| formula | functional | remark | formation energy per atom [eV atom⁻¹] |
|---|---|---|---|
| glassy Sn₀.₄₈In₀.₃₄Ga₀.₁₈Ox | ML-r2SCAN+rVV10 | a learned potential made the glass | -1.80 |
| glassy La₀.₄₄N₀.₅₆ (density 2.301 g/cm³) | ML-r2SCAN+rVV10 | a learned potential made the glass | -1.64 |